Machine-learning estimates (not first-principles results).

amorphous Fe71Ca14Sc10B5 oxynitride with 28% N by ML-r2SCAN with HSE06's shift (remark: a learned potential made the glass; this method failed a lab check) => predicted E_Tauc 3.34 eV
glassy Al-B-W-Si-O-N (cation ratio Al:B:W:Si = 35:30:30:5, N/(N+O) = 0.31) by ML-r2SCAN with HSE06's shift (remark: a learned potential made the glass; this method failed a lab check) => predicted E_Tauc 3.71 eV
amorphous Al62Ni17Ge14W7 oxide by ML-r2SCAN with HSE06's shift (remark: a learned potential made the glass; this method failed a lab check) => predicted E_Tauc 4.57 eV
glassy In–As–Te (60 at.% In, 16 at.% As and 24 at.% Te) by ML-r2SCAN with HSE06's shift (remark: a learned potential made the glass; this method failed a lab check) => predicted E_Tauc 0.29 eV